* Cr2PdO4 (space group I4/mmm): ML-r2SCAN volume 11 Å³/atom
* In2CuKS4 (space group R3m): ML-r²SCAN+rVV10 elastic constant (C44) 13 GPa
* Pd4AuCa5 (space group P4/mmm): ML-r2SCAN interband ε2 (3 eV) 4.7
* TiAg6F12 (space group R-3): ML-r2SCAN plasmonic quality −ε1/ε2 at 633 nm 0.0
* CdBiO2Br (space group P21/m): ML-r²SCAN+rVV10 vibrational free energy (600 K) -146 meV/atom
* AcLa2BC2N (space group Cmcm): ML-r2SCAN permittivity at 633 nm (ε1) 4
* V2TiO4 (space group C2/m): ML-r2SCAN vibrational free energy (600 K) -28 meV/atom
* Sr11K2Si5O22 (space group P63mc): ML-r2SCAN predicted gap slope with log volume -5.1 eV